intermetallic Ba₆Mg₁₉In₄ (201̄) surface in C2/m / ML-DFT (r2SCAN) / E_ads(Cl) from r2SCAN -2.7 eV
intermetallic Zr₂VMn₃ (123̄8) surface in R3̄m / ML-RPBE / E_ads(C) from RPBE 0.6 eV
intermetallic CoNi₄Cu₁₁ (101̄1) surface in R3̄m / ML-DFT (r2SCAN) / ΔE_OH* (r2SCAN) -0.5 eV
intermetallic Hf₂Co₃Ga (213̄0) surface in P6₃/mmc / ML-RPBE / E_ads(H) from RPBE -0.7 eV